Rough figures, taken from calculations and perturbed at random

The Cl_O-Ga_Zr complex in monoclinic ZrO2 was studied in approximate HSE06 (remark: the host may rearrange around Cl_O–Ga_Zr(+4)), where its position of the +4/0 level above the VBM equals 0.4 eV.

Within approximate HSE06, the Cl_O-Zn_Al pair in α-Al2O3 (R-3c) is found to have an energy gain upon Cl_O(+1) + Zn_Al(-1) → Cl_O–Zn_Al(0) of 0.86 eV.

Within approximate HSE06, a single Li atom replacing Al directly beside Mg on the Al sublattice in wurtzite AlN (P63mc) is found to have a complex binding energy with E_F at mid-gap of -1.24 eV.

A nearest-neighbor pair of N substituting for O and C in place of one O atom in monoclinic HfO2 was studied in approximate HSE06 (remark: a level of C_O–N_O may be missing), where its pair binding energy at total charge -3 equals -0.43 eV.

Vacancy-assisted N on C sites (with V_C) [+1] in SiC (3C) was studied in approximate HSE06, where its long-range migration barrier (in all three dimensions) equals 3.74 eV.

The nearest-neighbour configuration of substitutional C on the Ga site and C occupying one Ga site in α-GaN was studied in approximate HSE06, where its -1/-2 charge-state transition energy above the VBM equals 3.04 eV.

Within approximate r2SCAN, Mn(Ti) diffusing via V(Ti) in TiC (Fm-3m) (rock-salt) (remark: The search reached its limit of time before it had tried every likely hop, so a lower path is likelier than usual; The C atoms round a vacancy of Ti can bond to each other in many ways, of which a search meets only some) is found to have a migration barrier (in all three dimensions) of 6.57 eV.

One F atom in an interstitial position next to the Al_Ga substitutional defect in InGaZnO4 (P2/m) (an ordered alloy) was studied in approximate HSE06 (remark: Al_Ga–F_i can rearrange into a lower defect; F_i can rearrange into a lower defect), where its neutral binding energy equals -0.11 eV.